Read every value below as a machine-learned estimate of what the stated method would give, not as a calculation or measurement. Some random noise has been added.

Applied to the PtGe (MnP type)/Si(001) interface with a substitutional Mg atom (remark: an idealized interface), ML-predicted r2SCAN gives the bulk-to-interface segregation energy as -1.49 eV.
The ML-predicted HSE06 functional places the defect-pair binding energy for a single Mn interstitial directly beside Fe occupying one Si site in SiGe, ordered as zinc blende (the real alloy is random) (remark: all defects neutral) at 2.1 eV.
Estimated defect-pair binding energy for the product of the Ru interstitial falling into a vacant Zn site in wurtzite ZnO (remark: all defects neutral) (ML-predicted HSE06): 5.9 eV.
For the relaxed work of adhesion for the Pd(111)/Al-ended LiAlO2(101) (γ-LiAlO2 structure) junction incorporating O at 1/2 monolayer coverage (remark: this method failed a lab check: a work of adhesion's change between two substrates), the ML-predicted r2SCAN+rVV10 value is 1.09 J/m².
Q: What is the ML-predicted HSE06 binding energy (drop in energy from two distant neutral defects to one neutral pair) for a pair of adjacent defects in SiC (F-43m) comprising the Ru-on-Si substitution and an extra Sc atom between lattice sites? A: 4.22 eV.
Here the neutral-pair binding energy for a vacancy left by a missing Ge atom and substitutional Na on the Si site on neighbouring sites in SiGe (F-43m) is given by ML-predicted HSE06 as 2.19 eV.
Using ML-predicted HSE06, we find that the trap binding energy (last interstitial only, all species neutral, positive if trapped) for the defect in Si (Fd-3m) made by adding interstitial Ru to the SnV complex is 2.9 eV.
Modelling germanium containing an interstitial F atom attached to the N2V cluster (remark: all defects neutral) with ML-predicted HSE06, one finds that the interstitial-to-cluster binding energy is 2.1 eV.
For the Bi-on-Si substitution at the VRh3/Si(111) interface (remark: an idealized interface), the best-site segregation energy (interface minus semiconductor interior) at the ML-predicted r2SCAN level of theory is about -1.0 eV.
[ML-predicted r2SCAN] The interface segregation energy (referenced to the dopant inside the semiconductor, negative if the best interface site attracts it) for the Na interstitial at the Si3Ge(001) face beneath a layer of amorphous Ga2O3 (remark: an idealized interface; a learned potential made the glass) is -4.10 eV.
Next is an interface between amorphous Sc0.6La0.4O1.5 and Si(001) containing the P_Si substitutional defect (remark: an idealized interface; a learned potential made the glass), where ML-predicted r2SCAN puts the bulk-to-interface segregation energy at -0.4 eV.
In this work, the relaxed work of adhesion for Hf(0001) on Mo-ended A15-type Mo3Si(110) with 3.0 atoms/nm² of O between them (remark: not checked against measurements) at the ML-predicted r2SCAN level is 3.40 J/m2.
In the ML-predicted HSE06 description of one C atom in an interstitial position paired with In at a site normally held by Sn at nearest-neighbour distance in litharge-type SnO (remark: all defects neutral), the defect-defect binding energy is 1.18 eV.
